Machine-learning estimates, not calculations

Mo₃Ga(110) (Pm3̄n) on ruthenium(0001) (P6₃/mmc) was studied in surrogate r2SCAN+rVV10, where its work of separation equals 5.11 J/m².
Within surrogate r2SCAN+rVV10, titanium diboride (101̄1) (P6/mmm) on hafnium ditelluride (0001) (P3̄m1) is found to have a work of separation of 0.68 J/m².